compound & theory & remark & result \\
\hline
Ca in Ni at 650 K & ML-r2SCAN & - & ΔG$_{seg}$ at grain boundaries -1.61 eV \\
Fe$_{3}$Zn/a-HfO$_{2}$ interface, with 7 O/nm² at the interface & ML-r2SCAN & a learned potential made the glass; this method failed a lab check & effective work function 4.75 eV \\